Learned estimates of DFT results for materials that may not exist (not first-principles results):

| Crystal | Space group | Case | Method | Result |
|---|---|---|---|---|
| GeSiAs₂(0 1 1) slab | Pm | from the bulk band edges | ML-r2SCAN | E_vac − E_VBM 5.0 eV |
| La₂ScAlS₆ | P2₁/c | - | ML-r2SCAN | hole mass 0.9 m_0 |
| amorphous Si₀.₅₁Mg₀.₂₆Y₀.₁₃Sc₀.₁O₁.₆₂₅ | - | - | an ML model of a learned potential | density (d) 3.0 g/cm^3 |
| Ga₃₈VN₃₉ | Cm | neutral vacant N site (Va_N), N-rich | ML-r2SCAN | ΔEf 2.7 eV |